Output of a DFT surrogate for real and hypothetical materials

Within ML-HSE06, Mn2Mg2TeSe3 (C2) is found to have an estimated E_g of 3.15 eV.